# A fitted model's guesses

Q: What does ML-DFT-r2SCAN give for C₇H₃Cl₂NO in P1̄?
A: The maximum IR mode intensity is 1862 km/mol.

Q: What does ML-DFT-HSE06 give for LaPd₂VO₆ in P4₂/mcm?
A: The saturation magnetisation μ_0M_s is 0.002 T.

Task: estimate the ML-DFT-r2SCAN result for Re4Tc4AuC4 in R-3m.
Answer: longitudinal sound velocity 6.18 km/s

Q: What does ML-DFT-r2SCAN give for Ba₃Ta₆Ge₄O₂₆ in P6̄2m?
A: The absolute hydrostatic piezoelectric constant d_h is 0.00 pC/N.